# Predictions of a model fitted to DFT for known or invented materials

compound  space group  method  predicted E_gap [eV]
magnesium orthovanadate  P4₃32  ML-r2SCAN+U  3.9
N25 Si6 Y5 Zr10  P6₃mc  ML-PBEsol  0.0